# Values estimated by a neural network for real and hypothetical materials (not first-principles results)

ML-r2SCAN+rVV10 gives amorphous Si70Ge30 oxide (remark: a learned potential made the glass) a density (d) of 2.66 g/cm3.

ML-r2SCAN+rVV10 gives non-crystalline Se96Ta4 (remark: a learned potential made the glass) a density (d) of 4.31 g/cm3.

ML-r2SCAN+rVV10 predicts that non-crystalline Zr0.43La0.36Hf0.21O1.82 (remark: a learned potential made the glass) has a density (d) of 6.56 g/cm3.

ML-r2SCAN+rVV10 predicts that non-crystalline Ta0.39Al0.3Y0.18Mg0.13O1.825 (remark: a learned potential made the glass) has a density (d) of 6.01 g/cm3.